# Properties predicted by machine learning for real and hypothetical materials (not simulated directly)

Q: What does ML-r2SCAN+rVV10 shifted to the HSE06 gap give for Ge16H14O4 in P-1?
A: The constringence is 7.3.

Q: What does ML-r²SCAN give for SrZn2 in C2/c?
A: The Q_LSP (−ε′/ε″) at 633 nm is 0.30.

Q: What does ML-r2SCAN+rVV10 give for RhSb in Cmcm?
A: The highest plasma frequency ω_p in any direction is 4.98 eV.

Task: estimate the ML-r²SCAN result for BaCa2Nb2FeCoPt2 in Imma.
Answer: 66 component of the elastic stiffness tensor in Voigt notation 36.7 GPa